# Approximate values from a learned model for materials that may not exist

Q: What does an ML model of an optimally tuned hybrid give for SrAlSi4N7 (No. 2)?
A: The predicted energy gap is 5.91 eV.

Q: What does ML-HSE06 hybrid DFT give for Si21.1Y8.6Ta4.8O62.2N3.3 glass (remark: a learned potential made the glass)?
A: The predicted band gap including tail states is 4.81 eV.

Q: What does ML-r²SCAN+rVV10 give for germanium-tellurium-selenium glass (17 at.% Ge, 43 at.% Te and 40 at.% Se) (remark: a learned potential made the glass)?
A: The elastic modulus (E) is 16.5 GPa.

Task: estimate the ML-r²SCAN+rVV10 result for GeSe3 (No. 63).
Answer: formation enthalpy -0.07 eV/atom

Q: What does ML-r²SCAN+rVV10 with HSE06 band edges give for 1L-InSe in contact with PdBi2 (remark: this method failed a lab check)?
A: The electron injection barrier is 0.08 eV.

Q: What does ML-r²SCAN+rVV10 give for Ir(001) on top of Ti-terminated Ti2AlC(0001) (remark: this method failed a lab check)?
A: The work of interfacial separation per unit area is 6.59 J m-2.

Q: What does ML-r²SCAN+rVV10 give for MgIn7Sn3I24Cl3 (No. 2)?
A: The average electron effective mass is 1.03 m_0.

Task: estimate the ML-r²SCAN with HSE06 band edges result for interstitial O in Rb2USi3O9 (No. 44) (under the most favorable growth conditions for the defect) (remark: further charges may be stable).
Answer: formation energy ΔE_f with the Fermi level at the center of the bandgap 1.68 eV

Q: What does ML-r2SCAN meta-GGA give for GaPb36O18 (No. 164)?
A: The predicted energy gap is 0.00 eV.

Q: What does ML-r2SCAN meta-GGA give for a crystalline W3Zn/HfO2 stack, interfacial oxygen 4.5 nm⁻² (remark: a learned potential made the glass)?
A: The work of separation W_sep without relaxation is 3.14 J m-2.

Q: What does ML-r2SCAN meta-GGA give for barium orthostannate (No. 139)?
A: The isotope-pure κ_ph at T = 300 K, averaged over directions (BTE, r2SCAN) is 6.3 W m⁻¹ K⁻¹.

Task: estimate the ML-r2SCAN meta-GGA result for Sc2Co2SiSnRu2 (No. 38).
Answer: rigidity modulus 87 GPa

Task: estimate the ML-r²SCAN+U+rVV10 result for Tl2InGaTe4 (No. 15) (remark: without LO-TO splitting).
Answer: highest Γ-point phonon frequency 214 cm⁻¹

Q: What does ML-r²SCAN and r²SCAN+rVV10 give for PdSnSe3 (No. 12)?
A: The ε_∞ is 9.2.

Task: estimate the ML-r2SCAN meta-GGA result for La4Sn3O12 (R-3).
Answer: rigidity modulus 72 GPa

Task: estimate the ML-r2SCAN meta-GGA result for Ag3Nb on amorphous Al2O3 (remark: a learned potential made the glass; this method failed a lab check).
Answer: effective gate work function φ_m,eff 4.04 eV

Q: What does ML-r²SCAN+U give for CdS2O9F (No. 9)?
A: The effective mass of holes is 15.6 m_0.

Q: What does ML-r2SCAN meta-GGA give for the thallium indium disulfide(201) surface (No. 19)?
A: The surface formation energy is 0.31 J m-2.

Q: What does ML-r²SCAN+rVV10 with HSE06 band edges give for a film of bcc Cs(111) on rhombohedral InF3(01-12) (remark: this method failed a lab check)?
A: The electron injection barrier is -0.07 eV.

Task: estimate the ML-r²SCAN+rVV10 result for Rh(111) on V-ended SrVO3(001) (cubic perovskite structure) (remark: this method failed a lab check).
Answer: work of interfacial separation per unit area 1.93 J m-2

Q: What does ML-r²SCAN+rVV10 with HSE06 band edges give for 1L-ZrNCl in contact with TaC(100) (remark: this method failed a lab check)?
A: The electron injection barrier is 0.03 eV.

Q: What does ML-r2SCAN meta-GGA give for Nb4ZnC2Se (No. 187)?
A: The K_0 is 183 GPa.

Task: estimate the ML-HSE06 hybrid DFT result for barium selenide (No. 63).
Answer: predicted energy gap 2.57 eV

Q: What does ML-r²SCAN+rVV10 give for tin-tellurium-selenium glass (24 at.% Sn, 33 at.% Te and 43 at.% Se) (remark: a learned potential made the glass)?
A: The mass density (ρ) is 5.26 g/cm3.